# Properties predicted by machine learning (not calculations)

Formula & Method & Remark & Work of separation [J/m²] \\
\hline
bilayer of CuGe$_{2}$Br & ML-r2SCAN+rVV10 & this method failed a lab check & 0.303 \\
bilayer of InS & ML-r2SCAN+rVV10 & this method failed a lab check & 0.244 \\